Estimates, from a fitted model

# ML-estimated highest optical mode frequency [cm-1]; ML-estimated bulk modulus K [gigapascals]; ML-estimated total thermal conductivity [W/(m K)]; ML-estimated rigidity modulus [gigapascals]; ML-estimated θ_D [K]
B4Cr3O15SmW is 1300 170 4.5 80 580
Au2Pd is 160 170 200 39 210
NaNbCuO4 is 820 90 2.5 43 420
O9Sn2Sr3Ti is 780 160 3.5 90 520
Al12Zr is 350 80 37 45 450
HfSnGeO6 is 820 210 11 110 550
In2Si2Sn2S9 is 530 28 1.0 17 230
Sc0.7Y0.3F3 is 580 66 5.2 41 440
KGa(NH2)4 is 3300 23 2.3 14 370
La2Mo1.8Gd0.2O7 is 760 130 2.6 61 410
KAlH2CO5 is 3000 41 1.9 29 480
Ti0.03V0.97O2 (P21/c) is 780 190 3.1 77 610
Br7CsK2Sn2 is 170 12 0.35 6.7 130
Zn2TeO5 is 810 140 3.8 54 420
BrMoNdO4 is 870 61 2.5 27 280
ClLaMoO4 (P-1) is 870 61 2.4 28 300
IMn2NaO6 is 780 61 1.4 34 370
CsTl0.9I0.15Cl2.85 is 250 14 0.31 6.7 130
Br21Fe2K6Pd3Rb3 is 260 15 0.57 6.7 130
CsNOTi is 890 69 3.0 33 300
La0.4Nd0.6CoO2.992 (R-3c) is 680 160 3.4 80 450
Ba2KIO6 is 720 79 1.4 36 320
B11Nb8 is 770 270 80 210 790
Mo2Se6W (P42/mnm) is 350 46 23 35 240